compound, space group, method, spin polarisation at Fermi level [%]
orthorhombic Ba10Ca5Ti2V3Ge10, Ibam, ML-r2SCAN, 48
orthorhombic TiNi14Ir, Amm2, ML-r2SCAN, -70